Estimated by a model fitted to DFT

Formula	Functional	Remark	Result
CuZn(110) on top of dinickel boride (112) (CuAl2 type)	ML-r2SCAN+rVV10	this method has passed no lab check, and failed one on pairs that react	separation work 3.39 J/m^2
neodymium monosulfide (100) [Fm3̄m]/aluminum phosphide (110) [F4̄3m] interface	ML-r2SCAN+rVV10	this method failed a lab check: work of separation	ideal work of separation (W_sep) 0.89 J/m^2
ruthenium diboride (100) [Pmmn]/RbTmO₂(101̄4) [R3̄m] interface	ML-r2SCAN+rVV10	this method failed a lab check: work of separation	ideal work of separation (W_sep) 1.13 J/m^2
trimolybdenum silicide (111) [Pm3̄n]/trititanium aluminide (0001) [P6₃/mmc] interface	ML-r2SCAN+rVV10	-	ideal work of separation (W_sep) 4.17 J/m^2
P63/mmc ScTe(10-13) on P4/mmm CuAu(110)	ML-r2SCAN+rVV10	-	ideal work of separation (W_sep) 2.11 J/m^2
bismuth iridate (110) [Fd3̄m]/rubidium hexachloroplumbate (110) [Fm3̄m] interface	ML-r2SCAN+rVV10	this method failed a lab check: work of separation	ideal work of separation (W_sep) 1.08 J/m^2
P21/m HfTe3(001) on Fm-3m ScSe(100)	ML-r2SCAN+rVV10	-	ideal work of separation (W_sep) 1.08 J/m^2
tantalum dioxide (110) [P4₂/mnm]/tungsten(100) [Pm3̄n] interface	ML-r2SCAN+rVV10	-	ideal work of separation (W_sep) 2.69 J/m^2
protactinium nitride (100) [Fm3̄m]/bismuth iridate (100) [Fd3̄m] interface	ML-r2SCAN+rVV10	-	ideal work of separation (W_sep) 4.37 J/m^2
Pm-3m FeNi3(110) on Fd-3m YNi2(111)	ML-r2SCAN+rVV10	-	ideal work of separation (W_sep) 3.55 J/m^2
Pbam Y4C5(010) on R-3m Bi2Te3(0001)	ML-r2SCAN+rVV10	this method failed a lab check: work of separation	ideal work of separation (W_sep) 1.71 J/m^2
P63/mmc Tc(0001) on P42/mnm IrO2(101)	ML-r2SCAN+rVV10	-	ideal work of separation (W_sep) 3.96 J/m^2
BiAlO₃(112̄0) [R3c]/magnesium fluoride (100) [P4₂/mnm] interface	ML-r2SCAN+rVV10	-	ideal work of separation (W_sep) 1.66 J/m^2
Cr₅B₃(101) [I4/mcm]/AlInN₂(100) [Pmc2₁] [wurtzite (11-20)] interface	ML-r2SCAN+rVV10	this method failed a lab check: work of separation	ideal work of separation (W_sep) 3.19 J/m^2
VTc(111) [Pm3̄m]/hafnium diselenide (0001) [P3̄m1] interface	ML-r2SCAN+rVV10	this method failed a lab check: work of separation	ideal work of separation (W_sep) 1.46 J/m^2
scandium phosphate (110) [I4₁/amd]/ditellurium pentoxide (101̄) [P2₁] interface	ML-r2SCAN+rVV10	-	ideal work of separation (W_sep) 0.63 J/m^2